Machine-learning estimates, not calculations

compound, theory, remark, work of separation W_sep [J m⁻²]
rhombohedral cadmium cyanamide (01-12) on top of orthorhombic GeAsSe (001), ML-r2SCAN+rVV10, -, 0.3
Pm-3m SrMg(110) on Fm-3m NdS(100), ML-r2SCAN+rVV10, -, 0.8
tetragonal trinickel phosphide (110) on top of tin selenide (010) [Cmcm], ML-r2SCAN+rVV10, this method failed a lab check: work of separation, 1.3
Cc Cu2GeS3(010) on P-3m1 Mg3Nb6O11(11-20), ML-r2SCAN+rVV10, -, 1.5
Pm-3m SrTiO3(100) on R-3m Ca2PI(10-14), ML-r2SCAN+rVV10, -, 1
Cu3Au (111)/yttrium oxyfluoride (0001) (rhombohedral oxyfluoride structure), ML-r2SCAN+rVV10, this method failed a lab check: a work of adhesion's change between two substrates, 0.4
rhombohedral RbLaSe2 (10-14) on top of cubic cadmium fluoride (110), ML-r2SCAN+rVV10, -, 0.8
cubic actinium dihydride (110) on top of cubic tantalum (110), ML-r2SCAN+rVV10, -, 1.7
cubic LaMg (110) on top of hexagonal hafnium (0001), ML-r2SCAN+rVV10, -, 2.5
cubic silver (111) on top of cubic chromium (100), ML-r2SCAN+rVV10, -, 2.2
orthorhombic strontium zirconate (001) on top of tetragonal lanthanum fluorosulfide (101), ML-r2SCAN+rVV10, -, 1.2
C2/m CuAl(10-1) on Pnma NdBO3(100), ML-r2SCAN+rVV10, this method failed a lab check: work of separation, 1.4
P63/mmc WB2(0001) on R-3 CaSnF6(01-12), ML-r2SCAN+rVV10, this method failed a lab check: work of separation, 2.1
platinum (111)/lithium gallate (100) (β-NaFeO2 structure), ML-r2SCAN+rVV10, this method failed a lab check: a work of adhesion's change between two substrates, 2
Fm-3m Ir(111) on Fm-3m ErAs(100), ML-r2SCAN+rVV10, -, 2.9
hexagonal zirconium diboride (0001) on top of cubic rubidium auride oxide (110), ML-r2SCAN+rVV10, this method failed a lab check: work of separation, 0.7